Estimates, from a fitted model

ML-estimated thermal conductivity κ [W/mK]
KRb2H3 is 2.14
LiVCoO4 is 2.67
Ba2LiInS4 is 1.42
Co2HoSn is 17.7
BrO is 2.15
Cd0.97Ni0.03S is 7.8
Ti0.96Ge0.04S2 is 4.83
Cd0.71Zn0.29Te is 2.59
La3Al5O12 is 6.8
Cs2CdSn2Hg3S9 is 0.441
chalcopyrite BeGeAs2 is 36.2
Li2LuInF8 is 2.28
Cu3NbS1.43Se2.57 is 2.64
Sn3Ge2Se6 is 0.70
Si0.02Ti0.98CrP is 8.5
GaCr2O4 is 7.1
Hg0.76Mg0.24Se is 0.86
Pr0.9Al0.1B5.87 (space group Pm-3m) is 64
CaAl4Se7 is 1.09
Tm0.7Ca0.3 is 17.0
Cu3Te2As2O14 is 3.70
AlInBi2 is 3.44
Na5MnSn2As5 is 1.13
Mg0.82Zn0.18S is 2.92